AcClN2Si in P2_1/m by ML-r2SCAN meta-GGA -> hole mass 1.6 m_e
copper zinc tin sulfide (Cu2ZnSnS4) in Pbcn by ML-r²SCAN+rVV10 -> formation energy -0.5 eV per atom